# Output of a DFT surrogate for known or invented materials (not calculations)

## Mn3Ta on amorphous SiO2
ML-DFT (r2SCAN) results
remark: a learned potential made the glass
unrelaxed work of adhesion: 1.9 J/m²